Task: estimate the ML-r2SCAN result for a pair of Al_Ga and Ga_Al antisite defects in trigonal ordered NiGa0.5Al0.5O2 (#164) (charge: 0).
Answer: E_f (close antisite pair) -0.2 eV

Task: estimate the ML-r2SCAN result for a pair of Ag_Pd and Pd_Ag antisite defects in orthorhombic CaPd2Ag10 intermetallic (#69) (charge: 0).
Answer: E_f (close antisite pair) -0.1 eV